Approximate values: calculated results with some random noise added.

Modelling Zn-vacancy-assisted migration of Zn-site Cu in TeZn (q=-2, unpaired electrons: 1) (remark: At the lowest form or the saddle a carrier is only weakly bound, and spreads over much of the supercell) with approximate hybrid DFT (HSE06), one finds that the maximum E_saddle among steps that move the dopant is about 0.60 eV.
The approximate DFT (r2SCAN) data give the maximum E_saddle among steps that move the dopant for Ni-vacancy-assisted migration of Ni-site Ti in NiSi (Pnma, orthorhombic) (remark: The lowest form has the vacancy as far from the guest as the definition allows, so they may repel, and be kept together only by the definition) as about 0.3 eV.
Density functional theory with approximate hybrid DFT (HSE06) puts the maximum E_saddle among steps that move the dopant for Hf migration by the vacancy mechanism in Sc2O3 (Ia-3, bixbyite, on Sc's site, paired with a vacancy of Sc, charge -2) at about 3.3 eV.
In this work, the maximum E_saddle among steps that move the dopant for As-vacancy-assisted migration of As-site P in AsGa (q=-1) at the approximate hybrid DFT (HSE06) level is 2.81 eV.
For Hf-vacancy-assisted migration of Hf-site Y in HfO2 (Pca2_1, polar orthorhombic, q=-5) (remark: The r2SCAN search in the smaller supercell gave a path whose top lies 0.7 eV above this path's highest saddle in that same cell; The guest and the vacancy have formal charges of one sign, so they may repel, and be kept together only by the definition), we find the approximate hybrid DFT (HSE06) maximum E_saddle among steps that move the dopant to be 1.94 eV.
The approximate hybrid DFT (HSE06) functional places the maximum E_saddle among steps that move the dopant for O-vacancy-assisted migration of O-site Cl in Al2O3 (R-3c, corundum, q=+1) (remark: At the highest saddle the closed shell isn't the lowest electronic state) at about 4.5 eV.
The approximate DFT (r2SCAN) result for the maximum E_saddle among steps that move the dopant of Mg migration by the vacancy mechanism in ZrO2 (P21/c, monoclinic, on Zr's site, paired with a vacancy of Zr, charge -6) (remark: The guest and the vacancy have formal charges of one sign, so they may repel, and be kept together only by the definition) is about 1.52 eV.
We consider Ni-vacancy-assisted migration of Ni-site Mn in NiSi (Pnma, orthorhombic), for which the approximate DFT (r2SCAN) maximum E_saddle among steps that move the dopant is 2.08 eV.
The approximate DFT (r2SCAN) prediction for the maximum E_saddle among steps that move the dopant of O-vacancy-assisted migration of O-site N in O3Y2 (Ia-3, bixbyite, q=-1) (remark: At the highest saddle the closed shell isn't the lowest electronic state) is 2.6 eV.
For a system consisting of N migration by the vacancy mechanism in MoS2 (P63/mmc, bulk 2H, on S's site, paired with a vacancy of S, charge +1) (remark: In r2SCAN, at the highest saddle, a mostly empty level lies below the host's valence edge, so the defect may not quite hold this charge there), the approximate hybrid DFT (HSE06) maximum E_saddle among steps that move the dopant is 3.62 eV.
We report the approximate hybrid DFT (HSE06) maximum E_saddle among steps that move the dopant for Zn-vacancy-assisted migration of Zn-site Ti in OZn (q=0) as 1.02 eV.
Property: maximum E_saddle among steps that move the dopant; system: N-vacancy-assisted migration of N-site S in GaN (q=+2) (remark: The guest and the vacancy have formal charges of one sign, so they may repel, and be kept together only by the definition); approximate DFT (r2SCAN) value: about 3.98 eV.
What does approximate DFT (r2SCAN) give for the maximum E_saddle among steps that move the dopant of Ta-vacancy-assisted migration of Ta-site Pd in CTa (Fm-3m, rock-salt) (remark: The lowest form has the vacancy as far from the guest as the definition allows, so they may repel, and be kept together only by the definition)? about 0.45 eV.
In the approximate DFT (r2SCAN) description of Al-vacancy-assisted migration of Al-site Mg in Al2O3 (C2/m, θ-phase, q=-4), the maximum E_saddle among steps that move the dopant is 2.43 eV.
The maximum E_saddle among steps that move the dopant for vanadium migration by the vacancy mechanism in Mo (Im-3m, bcc, on Mo's site, paired with a vacancy of Mo), according to approximate DFT (r2SCAN), is about 2.1 eV.
For a system consisting of O migration by the vacancy mechanism in GaN (P63mc, wurtzite, on N's site, paired with a vacancy of N, charge +2) (remark: The guest and the vacancy have formal charges of one sign, so they may repel, and be kept together only by the definition), the approximate hybrid DFT (HSE06) maximum E_saddle among steps that move the dopant is about 4.03 eV.
In the case of Ca-vacancy-assisted migration of Ca-site Cd in CaF2 (Fm-3m, fluorite-type, q=-2), the maximum E_saddle among steps that move the dopant from approximate hybrid DFT (HSE06) is 2.21 eV.
